Estimated by a model fitted to DFT

{"formula": "monoclinic HfO2", "sg": "P21/c", "case": "Nb on Hf's site next to interstitial Cu", "xc": "estimated HSE06", "remark": "shallow levels aren't counted", "triple donor level (3+/2+) above E_v [eV]": 2.08}